Approximate values from a learned model for real and hypothetical materials (not calculations)

orthorhombic ZrNbO4F [P222_1, orthorhombic], (210) surface, from the bulk band edges; ML-HSE06; ionization potential (IP): 8.81 eV
orthorhombic Cs3VO2S2 [Imm2, orthorhombic], (010) surface, from the bulk band edges; ML-r2SCAN; ionization potential (IP): 3.89 eV
K3La(PO4)2 [P21], (10-1) surface, from the bulk band edges; ML-HSE06; ionization potential (IP): 6.17 eV
MnO2 [Pa-3], (110) surface, from the bulk band edges; ML-HSE06; ionization potential (IP): 8.29 eV
Tm2Te4O11 [C2/c], (001) surface, from the bulk band edges; ML-r2SCAN (remark: 4f levels left out); ionization potential (IP): 5.71 eV
LaCuSeO [P21/c], (011) surface, from the bulk band edges; ML-r2SCAN; ionization potential (IP): 3.96 eV
rhombohedral Cd4HgTe5 [R3m, rhombohedral], (11-20) surface, from the bulk band edges; ML-r2SCAN+rVV10; ionization potential (IP): 5.36 eV
BSCl [P3m1], (0001) surface, from the bulk band edges; ML-r2SCAN+rVV10; ionization potential (IP): 6.66 eV
orthorhombic BaLuAgS3 [Cmcm, orthorhombic], (011) surface, from the bulk band edges; ML-r2SCAN+rVV10; ionization potential (IP): 5.51 eV
trigonal Tm8C3S6 [P-31m, trigonal], (0001) surface, from the bulk band edges; ML-r2SCAN+rVV10 (remark: 4f levels left out); ionization potential (IP): 5.55 eV
Ca3Y2O6 [I4/mmm], (101) surface, from the bulk band edges; ML-HSE06; ionization potential (IP): 5.18 eV
monoclinic Lu2CrMoO6 [C2/c, monoclinic], (110) surface, from the bulk band edges; ML-r2SCAN+U; ionization potential (IP): 4.17 eV
cubic Ba2MgMoO6 [Fm-3m, cubic], (100) surface, from the bulk band edges; ML-r2SCAN+U; ionization potential (IP): 4.30 eV
monoclinic Li5ErO4 [P2/c, monoclinic], (10-1) surface, from the bulk band edges; ML-r2SCAN (remark: 4f levels left out); ionization potential (IP): 4.73 eV
tetragonal BaBiS2F [P4/nmm, tetragonal], (001) surface, from the bulk band edges; ML-r2SCAN+rVV10; ionization potential (IP): 5.30 eV
orthorhombic SeF5 [Pbcm, orthorhombic], (111) surface, from the bulk band edges; ML-r2SCAN+U+rVV10; ionization potential (IP): 9.45 eV